{"compound": "hafnium zirconium niobium nitride Hf₂Zr₈Nb₄N₉", "space_group": "P4/nmm", "method": "ML-DFT (PBEsol)", "incompressibility [GPa]": 241}
{"compound": "Mn-Nb-Cr-W compound MnNbCrW", "space_group": "Pmmm", "method": "ML-r2SCAN meta-GGA", "incompressibility [GPa]": 249}
{"compound": "Lu-Hf compound LuHf", "space_group": "P6̄m2", "method": "ML-r2SCAN meta-GGA", "incompressibility [GPa]": 72}
{"compound": "gadolinium molybdenum oxide Gd₂MoO₅", "space_group": "P4₂/m", "method": "ML-r2SCAN meta-GGA", "incompressibility [GPa]": 154}